Predictions of a model fitted to DFT for materials that may not exist (not first-principles results).

When CuRhS2 (P2/c) is calculated with ML-hybrid DFT (HSE06), the estimated least direct gap with spin-orbit coupling is 1.49 eV.

We ran ML-hybrid DFT (HSE06) on trigonal CoCsZnF6 (P-31c) and found that its estimated least direct gap with spin-orbit coupling is 4.37 eV.

When monoclinic KSmGeSe4 (P2_1) is calculated with ML-hybrid DFT (HSE06) (remark: 4f levels left out), the estimated least direct gap with spin-orbit coupling is 2.52 eV.

We ran ML-DFT (r2SCAN) on orthorhombic Ag2HfGeO5 (Pbcn) and found that its estimated least direct gap with spin-orbit coupling is 1.52 eV.

We ran ML-GW (G₀W₀@r2SCAN) on monoclinic strontium selenite (P2_1/m) and found that its estimated least direct gap with spin-orbit coupling is 6.55 eV.

We ran ML-GW (G₀W₀@r2SCAN) on orthorhombic Li8Sb2Te (Immm) and found that its estimated least direct gap with spin-orbit coupling is 2.27 eV.

We ran ML-r2SCAN+rVV10 on C14H12BrN3O6 (P-1) and found that its estimated least direct gap with spin-orbit coupling is 2.30 eV.

We ran ML-DFT (r2SCAN) on triclinic Sr9Mg2CdIrRu2O18 (P-1) and found that its estimated least direct gap with spin-orbit coupling is 0.38 eV.